Output of a DFT surrogate for possibly hypothetical materials.

Q: What does ML-r2SCAN meta-GGA give for SrGeF6 (R3)?
A: The electron effective mass m* is 0.67 m0.

Task: estimate the ML-r2SCAN+rVV10 result for amorphous Ge23As23Sb6Te48 (remark: a learned potential made the glass).
Answer: energy of formation 0.08 eV atom⁻¹

Q: What does ML-r2SCAN+rVV10 give for the Rh(111)/SnS2 monolayer contact?
A: The rigid work of separation is 3.16 J m⁻².

Q: What does ML-r2SCAN+rVV10 with HSE06 band edges give for Ho3TaO7(001) [Cmcm] covered by ZnGa2O4(100) (remark: 4f levels left out)?
A: The valence-band offset (ZnGa2O4 minus Ho3TaO7) is -1.18 eV.

Q: What does ML-r2SCAN meta-GGA give for the (001) face of Sn15BeMg15SiP32 (Pmm2)?
A: The ionization potential is 5.18 eV.

Q: What does ML-r2SCAN meta-GGA give for Pd3HfK5F15 (P-1)?
A: The electron effective mass m* is 12.0 m0.

Q: What does ML-r2SCAN+rVV10 give for MoP(0001) on top of InP(100) (remark: this method failed a lab check)?
A: The ideal work of separation is 3.58 J m⁻².

Task: estimate the ML-r2SCAN with HSE06 band edges result for a Va_O center in Zr2ON2 (I4/mmm) (remark: further charges may be stable).
Answer: (+/0) thermodynamic transition level above the valence band edge 1.74 eV